Learned estimates of DFT results for possibly hypothetical materials (not first-principles results):

Rb3NaZn2F8 in P-3m1, No. 164 by ML-r²SCAN → valence-band hole effective mass 13.3 m_e
C12H8CuIN2 in P-1, No. 2 by ML-HSE06 → high-frequency dielectric constant ε_∞ 3.56
Ra2AlNbO6 in P63/mmc, (10-11) surface by ML-r²SCAN → surface energy 1.09 J/m²
Sc3MgBi4 in R-3m by ML-r²SCAN → bulk modulus K 56 GPa